## TiN(100)/monolayer α-In$_2$Se$_3$ (tetrahedral In down) contact
ML-r²SCAN+rVV10 results
W$_{ad}$ (unrelaxed): 0.57 J/m²

## glassy TeBSrO$_x$ (Te:B:Sr = 71:19:10)
ML-r²SCAN with HSE06's shift results
remark: a learned potential made the glass; this method failed a lab check
predicted Tauc gap energy E$_T$: 3.67 eV

## TiS in contact with Si(001), with segregated Zn
ML-r²SCAN with HSE06 band edges results
remark: this method failed a lab check
n-type barrier height: 0.43 eV

## Nb$_5$Al$_2$N$_3$ [#166]
ML-PBEsol results
electrical resistivity at 300 K: 46 μΩ-cm

## trigonal MgBr$_2$(0001)/trigonal PtS$_2$(0001) interface
ML-r²SCAN+rVV10 with HSE06 band edges results
valence band lineup (film measured from the substrate): -2.06 eV

## LaRh$_2$Ga$_3$ [#63]
ML-r2SCAN results
G: 43.8 GPa

## Au(100)/monolayer WSi$_2$N$_4$ contact
ML-r²SCAN+rVV10 with HSE06 band edges results
remark: this method failed a lab check
n-type barrier height: 1.48 eV

## BaO-terminated BaSnO$_3$(001) covered by Pb(001)
ML-r²SCAN+rVV10 with HSE06 band edges results
n-type barrier height: -0.16 eV

## TlLuS$_2$ [#166], Ce$_\text{Lu}$ defect
ML-DD-RSH-CAM results
remark: further charges may be stable
transition level ε(0/+1) measured from the VBM: 0.22 eV

## glassy NbLaTiO$_x$ (Nb:La:Ti = 57:38:5)
ML-r²SCAN+rVV10 results
remark: a learned potential made the glass
gravimetric density: 5.26 g/cc

## tetragonal KN$_3$(100) deposited on rhombohedral KLuS$_2$(10-14)
ML-r²SCAN+rVV10 results
remark: this method failed a lab check
work of separation per unit area: 0.46 J/m²

## glassy Si-La-Al-O-N (cation ratio Si:La:Al = 81:14:5, N/(N+O) = 0.34)
ML-r2SCAN results
remark: a learned potential made the glass
form. energy: -2.33 eV per atom

## glassy Si-Al-B-O-N (cation ratio Si:Al:B = 88:7:5, N/(N+O) = 0.46)
ML-r2SCAN results
remark: a learned potential made the glass
static dielectric constant: 6.05

## V$_5$MoSb$_2$ [#115]
ML-r2SCAN results
ΔE$_f$: -0.23 eV per atom

## NiReAsO7 [P-3], Re migration by the vacancy mechanism, charge: 2, path: the easiest
ML-HSE06 on a learned potential's paths results
migration energy: 2.45 eV

## Sc$_{12}$Mn$_3$Au$_2$S$_{24}$ [#2]
an ML model of a calculation of effective masses (r²SCAN on HSE06+D3's structure, without spin-orbit coupling) results
average hole effective mass: 2.87 mₑ